# Learned estimates of DFT results for known or invented materials (not first-principles results)

Calculations on Y3In3SeS (Cmcm) with ML-r2SCAN+rVV10 yield an optical reflectivity R at 550 nm of 46.4 %.
Calculations on RhNiBi (P63mc) with ML-r2SCAN yield an optical reflectivity R at 550 nm of 51.8 %.